BaAg2GeSe4 (I222) / ML-r2SCAN and r2SCAN+rVV10 / optical permittivity ε_opt 7.13
Co4H6BrClO6 (C2/m, no. 12) / ML-HSE06 hybrid DFT / optical permittivity ε_opt 3.07
LiPtPO4 (Pnma, no. 62) / ML-HSE06 hybrid DFT / optical permittivity ε_opt 3.58
InHfSbS5 (C2/m) / ML-r2SCAN+rVV10 and HSE06 / optical permittivity ε_opt 7.90
ZnPt2O5 (Pbcn, no. 60) / ML-PBE0 / optical permittivity ε_opt 6.43
NaY6Al3W12O38 (P2/m, no. 10) / ML-r2SCAN meta-GGA / optical permittivity ε_opt 5.58
VAt2 (P-3m1, no. 164) / ML-HSE06, on the structure from r2SCAN+D4 / HSE06 electronic dielectric constant 5.18
Ag2MgSiS4 (Pmn2_1, no. 31) / ML-HSE06 hybrid DFT / optical permittivity ε_opt 4.95
HfZrRh2Sb2 (R3m, no. 160) / ML-r2SCAN meta-GGA / optical permittivity ε_opt 14.8
CaMnSiS4 (I222, no. 23) / ML-r2SCAN meta-GGA / r2SCAN electronic dielectric constant 5.19
LiSr2ReN4 (P2_1/m, no. 11) / ML-HSE06 hybrid DFT / optical permittivity ε_opt 4.72
NaK2Al(PO4)2 (P-3m1) / ML-r2SCAN and HSE06 / optical permittivity ε_opt 2.47
SrZr6O13 (P-1, no. 2) / ML-r2SCANh / optical permittivity ε_opt 4.20
NaMgZnAlTe4 (Pc, no. 7) / ML-r2SCAN meta-GGA / optical permittivity ε_opt 5.67
Cs4NaLiPb2Br10 (R3, no. 146) / ML-r2SCAN meta-GGA / r2SCAN electronic dielectric constant 3.35
ScCuSe2 (F222) / ML-r2SCAN meta-GGA / r2SCAN electronic dielectric constant 10.3